Calculated results with some random noise added

compound	space group	system	theory	remark	result
zircon-type ZrSiO$_{4}$	-	yttrium-for-zirconium substitution adjacent to an yttrium-for-zirconium substitution	approximate HSE06	-	binding energy (positive if they attract) (Y_Zr(-1) + Y_Zr(0) → Y_Zr–Y_Zr(-1)) 0.05 eV
indium gallium zinc oxide	P2/m	indium vacancy adjacent to an aluminum-for-zinc substitution, ordered alloy structure	approximate HSE06	Al_Zn–v_In can rearrange into a lower defect	binding energy (positive if they attract) (Fermi level at the conduction band's bottom) 0.9 eV
α-gallium mononitride	-	sulfur-for-nitrogen substitution adjacent to an aluminum-for-gallium substitution	approximate HSE06	-	binding energy (positive if they attract) (Fermi level at the conduction band's bottom) 0.05 eV
beta-trisilicon tetranitride	P6$_{3}$/m	silicon-on-nitrogen antisite adjacent to an oxygen-for-nitrogen substitution	approximate HSE06	-	binding energy (positive if they attract) (O_N(+1) + Si_N(-1) → O_N–Si_N(0)) 0.62 eV
2H-tungsten(IV) sulfide	-	tungsten vacancy adjacent to a niobium-for-tungsten substitution	approximate HSE06	Nb_W–v_W(-3) may not be converged	binding energy (positive if they attract) (Nb_W(-1) + v_W(-2) → Nb_W–v_W(-3)) -0.7 eV
hafnium(IV) silicate	I4$_{1}$/amd	oxygen vacancy adjacent to a fluorine-for-oxygen substitution	approximate HSE06	-	binding energy (positive if they attract) (F_O(+1) + v_O(+2) → F_O–v_O(+3)) -0.16 eV
alpha-aluminum(III) oxide	R$\bar{3}$c	hafnium-for-aluminum substitution adjacent to a calcium-for-aluminum substitution	approximate HSE06	-	binding energy (positive if they attract) (Ca_Al(-1) + Hf_Al(0) → Ca_Al–Hf_Al(-1)) 0.42 eV
C	Fd-3m	Mg on C's site next to a vacancy of C	approximate HSE06	Mg_C–v_C(-3) may not be converged	binding energy (positive if they attract) (Mg_C(-2) + v_C(-1) → Mg_C–v_C(-3)) 6.47 eV
elemental silicon-I	-	silicon interstitial adjacent to a substitutional boron impurity	approximate HSE06	-	binding energy (positive if they attract) (B_Si(-1) + Si_i(+2) → B_Si–Si_i(+1)) 1.21 eV
4H-carborundum	P6$_{3}$mc	titanium-for-silicon substitution adjacent to a phosphorus-for-silicon substitution	approximate HSE06	-	binding energy (positive if they attract) (P_Si(+1) + Ti_Si(0) → P_Si–Ti_Si(+1)) 0.09 eV
wurtzite BeO	P63mc	B on Be's site next to interstitial H	approximate HSE06	B_Be–H_i(-4) may not be converged; B_Be(-4) can rearrange into a lower defect; B_Be(-4) may not be converged	binding energy (positive if they attract) (Fermi level at the conduction band's bottom) 0.16 eV
hafnium zirconate	Pc	lanthanum-for-hafnium substitution adjacent to a fluorine-for-oxygen substitution, ordered alloy structure	approximate HSE06	the host may rearrange around F_O–La_Hf(+2); the host may rearrange around La_Hf(+2)	binding energy (positive if they attract) (Fermi level at the host's own trapped hole's level) 0.02 eV